Ga₀.₇₅In₀.₂₅P/In₀.₂₅Al₀.₇₅As₀.₉₃₇₅P₀.₀₆₂₅ interface, pseudomorphic on GaAs(001) by ML-HSE06 + SOC (remark: this method failed a lab check) => valence band offset ΔE_v (positive if lower in In₀.₂₅Al₀.₇₅As₀.₉₃₇₅P₀.₀₆₂₅) -0.05 eV
InSb₀.₁₈₇₅As₀.₈₁₂₅/Al₀.₆₈₇₅Ga₀.₃₁₂₅As₀.₄₃₇₅Sb₀.₅₆₂₅ interface, pseudomorphic on GaSb(001) by ML-HSE06 + SOC (remark: this method failed a lab check) => valence band offset ΔE_v (positive if lower in Al₀.₆₈₇₅Ga₀.₃₁₂₅As₀.₄₃₇₅Sb₀.₅₆₂₅) 0.02 eV
Ge₀.₃₇₅Si₀.₆₂₅/GaAs interface, pseudomorphic on Ge(110) by ML-HSE06 + SOC (remark: this method failed a lab check) => valence band offset ΔE_v (positive if lower in GaAs) 0.18 eV
In0.375Ga0.625As0.5Sb0.5/CdS0.5Se0.3125Te0.1875 on GaSb(001) by ML-HSE06 + SOC (remark: this method failed a lab check) => valence band offset ΔE_v (positive if lower in CdS₀.₅Se₀.₃₁₂₅Te₀.₁₈₇₅) 1.08 eV
Ga₀.₁₈₇₅Al₀.₈₁₂₅As/In₀.₇₅Al₀.₂₅As₀.₀₆₂₅Sb₀.₉₃₇₅ interface, pseudomorphic on GaSb(110) by ML-HSE06 + SOC (remark: this method failed a lab check) => valence band offset ΔE_v (positive if lower in In₀.₇₅Al₀.₂₅As₀.₀₆₂₅Sb₀.₉₃₇₅) -0.88 eV
In0.1875Al0.6875Ga0.125N/Al0.4375Ga0.5625N on GaN(0001) by ML-HSE06 + SOC (remark: this method failed a lab check) => valence band offset ΔE_v (positive if lower in Al₀.₄₃₇₅Ga₀.₅₆₂₅N) 0.02 eV
AlSb/Ga₀.₆₂₅Al₀.₃₇₅Sb interface, pseudomorphic on AlP₀.₀₆₂₅Sb₀.₉₃₇₅(001) by ML-HSE06 + SOC (remark: this method failed a lab check) => valence band offset ΔE_v (positive if lower in Al₀.₃₇₅Ga₀.₆₂₅Sb) -0.29 eV
In₀.₆₂₅Ga₀.₃₇₅As₀.₀₆₂₅P₀.₉₃₇₅/In₀.₃₁₂₅Al₀.₃₁₂₅Ga₀.₃₇₅As interface, pseudomorphic on InP(001) by ML-HSE06 + SOC (remark: this method failed a lab check) => valence band offset ΔE_v (positive if lower in In₀.₃₁₂₅Al₀.₃₁₂₅Ga₀.₃₇₅As) -0.18 eV
In0.25Ga0.75As/MgS on GaAs(001) by ML-HSE06 + SOC (remark: this method failed a lab check) => valence band offset ΔE_v (positive if lower in MgS) 2.54 eV
AlP/Al0.3125Ga0.6875As0.25P0.75 on GaP(001) by ML-HSE06 + SOC (remark: this method failed a lab check) => valence band offset ΔE_v (positive if lower in Al₀.₃₁₂₅Ga₀.₆₈₇₅As₀.₂₅P₀.₇₅) -0.64 eV
In0.75Al0.25P/In0.5Ga0.5As on InP(001) by ML-HSE06 + SOC (remark: this method failed a lab check) => valence band offset ΔE_v (positive if lower in In₀.₅Ga₀.₅As) -0.49 eV
Ge₀.₄₆₈₇₅Si₀.₅₃₁₂₅/Si₀.₇₈₁₂₅Ge₀.₁₂₅Sn₀.₀₉₃₇₅ interface, pseudomorphic on Si₀.₅₉Ge₀.₄₁(001) by ML-HSE06 + SOC (remark: this method failed a lab check) => valence band offset ΔE_v (positive if lower in Si₀.₇₈₁₂₅Ge₀.₁₂₅Sn₀.₀₉₃₇₅) -0.01 eV
Al₀.₁₈₇₅Ga₀.₈₁₂₅As₀.₅₆₂₅Sb₀.₄₃₇₅/Al₀.₅In₀.₅Sb interface, pseudomorphic on Ge(110) by ML-HSE06 + SOC (remark: this method failed a lab check) => valence band offset ΔE_v (positive if lower in In₀.₅Al₀.₅Sb) -0.60 eV
CdTe/Cd₀.₂₅Mg₀.₇₅Se₀.₂₅Te₀.₇₅ interface, pseudomorphic on ZnTe(001) by ML-HSE06 + SOC (remark: this method failed a lab check) => valence band offset ΔE_v (positive if lower in Cd₀.₂₅Mg₀.₇₅Se₀.₂₅Te₀.₇₅) 0.70 eV
AlSb₀.₄₃₇₅P₀.₅₆₂₅/Zn₀.₆₈₇₅Hg₀.₃₁₂₅Se interface, pseudomorphic on InP(001) by ML-HSE06 + SOC (remark: this method failed a lab check) => valence band offset ΔE_v (positive if lower in Hg₀.₃₁₂₅Zn₀.₆₈₇₅Se) 0.53 eV
Mg₀.₃₁₂₅Cd₀.₆₈₇₅S/Zn₀.₄₃₇₅Hg₀.₅₆₂₅Se interface, pseudomorphic on Ge(110) by ML-HSE06 + SOC (remark: this method failed a lab check) => valence band offset ΔE_v (positive if lower in Hg₀.₅₆₂₅Zn₀.₄₃₇₅Se) -1.25 eV
Zn0.75Mg0.25S0.4375Se0.5625/Ge on In0.25Ga0.75As(110) by ML-HSE06 + SOC (remark: this method failed a lab check) => valence band offset ΔE_v (positive if lower in Ge) -1.96 eV
InP₀.₄₃₇₅As₀.₅₆₂₅/Al₀.₄₃₇₅In₀.₅₆₂₅As interface, pseudomorphic on InP(001) by ML-HSE06 + SOC (remark: this method failed a lab check) => valence band offset ΔE_v (positive if lower in In₀.₅₆₂₅Al₀.₄₃₇₅As) 0.13 eV
In₀.₂₅Ga₀.₇₅As₀.₇₅Sb₀.₂₅/GaSb₀.₈₇₅As₀.₁₂₅ interface, pseudomorphic on InAs(001) by ML-HSE06 + SOC (remark: this method failed a lab check) => valence band offset ΔE_v (positive if lower in GaAs₀.₁₂₅Sb₀.₈₇₅) -0.16 eV
Al0.125Ga0.875As/Ge on Si0.75Ge0.25(001) by ML-HSE06 + SOC (remark: this method failed a lab check) => valence band offset ΔE_v (positive if lower in Ge) -0.66 eV
In₀.₂₅Ga₀.₇₅As₀.₃₁₂₅Sb₀.₆₈₇₅/InAs interface, pseudomorphic on ZnTe(001) by ML-HSE06 + SOC (remark: this method failed a lab check) => valence band offset ΔE_v (positive if lower in InAs) 0.48 eV
Ga₀.₉₃₇₅In₀.₀₆₂₅As/In₀.₁₈₇₅Al₀.₀₆₂₅Ga₀.₇₅As₀.₃₇₅P₀.₆₂₅ interface, pseudomorphic on Ge(001) by ML-HSE06 + SOC (remark: this method failed a lab check) => valence band offset ΔE_v (positive if lower in In₀.₁₈₇₅Al₀.₀₆₂₅Ga₀.₇₅As₀.₃₇₅P₀.₆₂₅) 0.26 eV
In₀.₁₈₇₅Al₀.₁₈₇₅Ga₀.₆₂₅As/ZnS interface, pseudomorphic on GaAs(110) by ML-HSE06 + SOC (remark: this method failed a lab check) => valence band offset ΔE_v (positive if lower in ZnS) 1.43 eV
Ga₀.₁₈₇₅In₀.₈₁₂₅As/In₀.₄₃₇₅Ga₀.₅₆₂₅As₀.₈₁₂₅Sb₀.₁₈₇₅ interface, pseudomorphic on GaAs₀.₈₇₅P₀.₁₂₅(110) by ML-HSE06 + SOC (remark: this method failed a lab check) => valence band offset ΔE_v (positive if lower in In₀.₄₃₇₅Ga₀.₅₆₂₅As₀.₈₁₂₅Sb₀.₁₈₇₅) -0.17 eV
In₀.₆₂₅Ga₀.₃₇₅As₀.₈₁₂₅P₀.₁₈₇₅/In₀.₀₆₂₅Al₀.₆₈₇₅Ga₀.₂₅As₀.₅₆₂₅Sb₀.₄₃₇₅ interface, pseudomorphic on InP(001) by ML-HSE06 + SOC (remark: this method failed a lab check) => valence band offset ΔE_v (positive if lower in In₀.₀₆₂₅Al₀.₆₈₇₅Ga₀.₂₅As₀.₅₆₂₅Sb₀.₄₃₇₅) -0.12 eV
In₀.₄₃₇₅Al₀.₁₂₅Ga₀.₄₃₇₅As/AlSb₀.₅₆₂₅P₀.₄₃₇₅ interface, pseudomorphic on GaAs(001) by ML-HSE06 + SOC (remark: this method failed a lab check) => valence band offset ΔE_v (positive if lower in AlP₀.₄₃₇₅Sb₀.₅₆₂₅) -0.10 eV
Ga₀.₅₆₂₅In₀.₄₃₇₅As/InP₀.₈₇₅As₀.₁₂₅ interface, pseudomorphic on InP(110) by ML-HSE06 + SOC (remark: this method failed a lab check) => valence band offset ΔE_v (positive if lower in InAs₀.₁₂₅P₀.₈₇₅) 0.37 eV
GaAs0.4375Sb0.5625/AlAs on InAs0.6875P0.3125(001) by ML-HSE06 + SOC (remark: this method failed a lab check) => valence band offset ΔE_v (positive if lower in AlAs) 0.76 eV
Ga₀.₆₈₇₅In₀.₃₁₂₅As/Al₀.₁₈₇₅Ga₀.₈₁₂₅As₀.₇₅P₀.₂₅ interface, pseudomorphic on GaAs(110) by ML-HSE06 + SOC (remark: this method failed a lab check) => valence band offset ΔE_v (positive if lower in Al₀.₁₈₇₅Ga₀.₈₁₂₅As₀.₇₅P₀.₂₅) 0.36 eV
In₀.₃₇₅Al₀.₁₂₅Ga₀.₅P/Al₀.₃₁₂₅Ga₀.₆₈₇₅As₀.₉₃₇₅Sb₀.₀₆₂₅ interface, pseudomorphic on InP(001) by ML-HSE06 + SOC (remark: this method failed a lab check) => valence band offset ΔE_v (positive if lower in Al₀.₃₁₂₅Ga₀.₆₈₇₅As₀.₉₃₇₅Sb₀.₀₆₂₅) -0.32 eV
Zn0.3125Cd0.6875Te/Hg0.375Zn0.125Cd0.5Te on CdSe0.5625Te0.4375(110) by ML-HSE06 + SOC (remark: this method failed a lab check) => valence band offset ΔE_v (positive if lower in Hg₀.₃₇₅Zn₀.₁₂₅Cd₀.₅Te) -0.26 eV
AlAs0.4375P0.5625/In0.6875Ga0.3125As0.5P0.5 on GaP(001) by ML-HSE06 + SOC (remark: this method failed a lab check) => valence band offset ΔE_v (positive if lower in In₀.₆₈₇₅Ga₀.₃₁₂₅As₀.₅P₀.₅) -0.86 eV